P63/mmc Pm(0001) on P63/mmc MoSe2(0001); ML-r2SCAN+rVV10 (remark: this method failed a lab check); work of separation: 1.40 J/m²
Cr₈Tl₁₆Li₇NaF₄₈ [P1, triclinic]; ML-r2SCAN and HSE06; static dielectric constant: 17.8
Al₂AuCuSe₄ [I4̄2m, tetragonal]; ML-r2SCAN; mean electron effective mass: 0.123 electron masses
amorphous Hf₀.₆Y₀.₄O₁.₈/1L-WS₂ interface; ML-r2SCAN with hybrid band edges (remark: a learned potential made the glass; this method failed a lab check); electron barrier: 2.55 eV
Zn0.5625Cd0.4375Se/Zn0.4375Cd0.3125Mg0.25Se0.5625Te0.4375 on GaSb(001); ML-HSE06+SOC (remark: this method failed a lab check); hole barrier from the first layer into the second: -0.16 eV
amorphous aluminum lanthanum oxynitride (La/(Al+La) = 0.34, N/(N+O) = 0.43); ML-r2SCAN with HSE06's shift (remark: a learned potential made the glass; this method failed a lab check); estimated Tauc gap: 3.85 eV
Y₂O₂Se [I4/mmm, tetragonal], (112)-oriented surface; an ML model of the study of adsorption in HSE06+D4 (starting from r2SCAN's structures); adsorption energy of H by HSE06+D4: 0.55 eV
Sr₄RaSe₅ [Pnma, orthorhombic]; ML-r2SCAN+rVV10; hole mass: 0.91 m_e
Ag₂Fe₂Cr₂SrAs₁₀ [Cmm2, orthorhombic]; ML-r2SCAN; plasma frequency: 1.73 eV
crystalline Ir₃Os gate on amorphous HfO₂; ML-r2SCAN (remark: a learned potential made the glass); unrelaxed work of separation: 1.49 J/m²
SbBr₂F [P1̄, triclinic]; ML-HSE06; estimated band gap: 3.93 eV
Sn₅Cu₆Dy₃ [Immm, orthorhombic]; ML-r2SCAN+rVV10; bulk modulus: 99 GPa